{"formula": "Zr3GeO8", "sg": "I4/mcm", "case": "Ge_Zr + Zr_Ge antisite pair, charge: 0", "xc": "ML-DFT-r2SCAN", "site-exchange energy for two neighboring atoms [eV]": 1.82}
{"formula": "IrPtBe4", "sg": "P6222", "xc": "ML-DFT-r2SCAN", "predicted band gap [eV]": 0.00}
{"formula": "Cd0.0625Mg0.9375Te/MgTe on CdTe(001)", "xc": "ML-HSE06 with spin–orbit coupling", "remark": "this method failed a lab check", "ΔE_c (MgTe relative to Cd0.0625Mg0.9375Te) [eV]": 0.10}
{"formula": "amorphous 45.5HfO2-18.8Al2O3-24.7ZrO2-11Sc2O3 (mol%)", "xc": "ML-DFT-r2SCAN", "remark": "a learned potential made the glass", "ε_s": 17.4}
{"formula": "Mg2In4CoTe2", "sg": "Pm", "xc": "ML-r2SCAN+rVV10", "plasma frequency [eV]": 2.52}
{"formula": "LaIrAs(10-10)", "sg": "P63/mmc", "xc": "ML-BEEF-vdW, on RPBE's structures", "ΔE_ads of Cl* (DFT, BEEF-vdW) [eV]": -1.99}
{"formula": "CuNiGe4(112)", "sg": "I4/mcm", "xc": "ML-DFT-PBEsol", "E_vac − E_F [eV]": 4.55}
{"formula": "Ba9Bi2O12", "sg": "C2/m", "case": "(20-1) surface, from the bulk band edges", "xc": "ML-r2SCAN+rVV10", "valence band maximum below the vacuum level [eV]": 3.16}
{"formula": "AlAs0.5Sb0.5/Al0.8125Ga0.1875As0.4375Sb0.5625 on InP(110)", "xc": "ML-HSE06 with spin–orbit coupling", "remark": "this method failed a lab check", "ΔE_v (AlAs0.5Sb0.5 relative to Al0.8125Ga0.1875As0.4375Sb0.5625) [eV]": -0.17}
{"formula": "MgGe3N4", "sg": "C2/m", "xc": "ML-DFT-r2SCAN", "enthalpy of formation [eV/atom]": -0.30}
{"formula": "MoIr3 contact to c-BN(110)", "xc": "ML-r2SCAN with HSE06 band edges", "remark": "this method failed a lab check", "electron injection barrier [eV]": 3.18}
{"formula": "a-As16Se84", "xc": "ML-r2SCAN+D3", "remark": "a learned potential made the glass", "predicted energy gap excluding band tails [eV]": 1.61}
{"formula": "a-AlO1.036N0.309", "xc": "ML-r2SCAN+rVV10", "remark": "a learned potential made the glass", "volumetric mass density [g cm⁻³]": 3.12}
{"formula": "TcW3O", "sg": "Fmmm", "xc": "ML-DFT-PBEsol", "shear modulus [GPa]": 128}
{"formula": "K2AsOF5", "sg": "I4mm", "case": "at 300 K", "xc": "ML-DFT-r2SCAN", "lattice thermal conductivity without isotope scattering [W m-1 K-1]": 0.81}
{"formula": "amorphous Ca73Ba15Al12 oxide", "xc": "ML-r2SCAN+rVV10", "remark": "a learned potential made the glass", "Young's modulus [GPa]": 64}